Calculated results with some random noise added

* HfO2 (space group Pca21), nearest-neighbor pair of a Ta_Hf substitution and N in place of one O atom: approximate HSE06 (remark: some electrons of N_O–Ta_Hf(-8) may be the host's own; N_O–Ta_Hf(-8) may not be converged; some electrons of Ta_Hf(-5) may be the host's own; Ta_Hf(-5) may not be converged) energy released by the reaction N_O(-1) + Ta_Hf(-5) + 2 e⁻ → N_O–Ta_Hf(-8) -0.02 eV